Within ML-r²SCAN with HSE06 band edges, a ScCu contact on Si (110) (remark: this method failed a lab check) is found to have an E_F − E_v at the interface of 0.85 eV.
Within ML-r²SCAN with HSE06 band edges, YCu2 on 3C-SiC(001) (remark: this method failed a lab check) is found to have an E_F − E_v at the interface of 1.74 eV.
a ScNi contact on O-terminated diamond (100) was studied in ML-r²SCAN with HSE06 band edges (remark: this method failed a lab check), where its E_F − E_v at the interface equals 1.77 eV.
an YSn₃ contact on 4H-SiC (0001) was studied in ML-r²SCAN with HSE06 band edges (remark: this method failed a lab check), where its E_F − E_v at the interface equals 1.88 eV.
a Pd₂Ge contact on GaN (0001̄) was studied in ML-r²SCAN with HSE06 band edges (remark: this method failed a lab check), where its E_F − E_v at the interface equals 1.35 eV.
Within ML-r²SCAN with HSE06 band edges, Zr3Cu4Si2 on Si(001) (remark: this method failed a lab check) is found to have an E_F − E_v at the interface of 0.85 eV.
a TiRu contact on Ge (111) was studied in ML-r²SCAN with HSE06 band edges (remark: this method failed a lab check), where its E_F − E_v at the interface equals 0.12 eV.
a Hf₂Si contact on β-Ga₂O₃ (100) was studied in ML-r²SCAN with HSE06 band edges (remark: this method failed a lab check), where its E_F − E_v at the interface equals 4.12 eV.